crystal  theory  valence band offset of the film with respect to the substrate [eV]
Cmcm Sr2Ta2O7(010) on R-3m SrCN2(01-12)  ML-r2SCAN+rVV10 with HSE06 band edges  -2.27